Surrogate-model predictions for materials that may not exist (not simulated directly)

Within ML-HSE06+SOC, Si1−xGex (x = 0.84375)/GaAs0.625P0.1875Sb0.1875 (substrate: Si0.90625Sn0.09375(001)) (remark: this method failed a lab check) is found to have a hole barrier from the first layer into the second of 0.20 eV.
a Li2O2(230) slab [Pbca, no. 61] was studied in an ML model of the study of adsorption in HSE06+D4 (starting from r2SCAN's structures), where its adsorption energy of OH by HSE06+D4 equals 0.78 eV.
Within ML-DFT-r2SCAN, a neutral N vacancy in LiTi6N4 [R-3m] (N-rich) is found to have a formation energy of 3.93 eV.
Within ML-DFT-PBEsol, BaPtIn4 [Cmcm] is found to have a shear modulus of 28.9 GPa.
Within ML-DFT-r2SCAN, SiO2/HfO2 (amorphous, oxide dipole layer with P/Rb = 75/25) (remark: a learned potential made the glass; this method failed a lab check; the HfO2 is largely crystalline) is found to have a threshold shift of -0.977 V.
Within ML-r2SCAN+rVV10, a HfTeO5(133) slab [C2/c, no. 15] is found to have a surface energy of 1.29 J/m2.
Na2S(111) contacted by Na(110) was studied in ML-r2SCAN+rVV10 with HSE06 band edges (remark: this method failed a lab check), where its electron barrier equals 0.47 eV.
TaOCl [Pmmn, no. 59] was studied in ML-DFT-r2SCAN, where its formation energy equals -2.15 eV/atom.
Within ML-r2SCAN with HSE06 band edges, In on Cd's site in Cu2CdGeSe3S [Cm] (remark: further charges may be stable) is found to have a transition level above valence band (0/-1) of 1.19 eV.
Within an ML model of the study of a defect (r2SCAN, against HSE06's band edges), H_i in Nb2O5 [C2/m, no. 12] (remark: further charges may be stable) is found to have a defect's formation energy in mid-gap, under the growth that favours it of -0.47 eV.
Nb_Mo in MoSeS [P-6m2, no. 187] (in the growth regime where the defect forms most readily) was studied in ML-r2SCAN+rVV10 with HSE06 band edges (remark: further charges may be stable), where its formation energy with Fermi level in mid gap equals -0.24 eV.
CuAl on 4H-SiC(000-1) was studied in ML-DFT-r2SCAN, where its interface energy equals 1.97 J/m².